Machine-learning estimates, not calculations

Crystal  Method  Remark  Separation work [J m-2]
Nb(110)/MoP(10-11) stack  ML-predicted r²SCAN+rVV10  -  4.56
In(101)/Cs(100) stack  ML-predicted r²SCAN+rVV10  -  0.79
ThNi2(0001)/Ge4As2Te7(0001) stack  ML-predicted r²SCAN+rVV10  this method failed a lab check: work of separation  2.08
Nb2C(100)/BaHCl(001) stack  ML-predicted r²SCAN+rVV10  this method failed a lab check: work of separation  0.75
P63mc BeO(0001)B on Pnma BaI2(001)  ML-predicted r²SCAN+rVV10  -  0.77
Fm-3m NaF(100) on F-43m ZrCoBi(100)  ML-predicted r²SCAN+rVV10  -  0.55
PtS(100)/YSF(0001) stack  ML-predicted r²SCAN+rVV10  -  0.77
Ir3Ge7(100)/CuAu(001) stack  ML-predicted r²SCAN+rVV10  -  3.03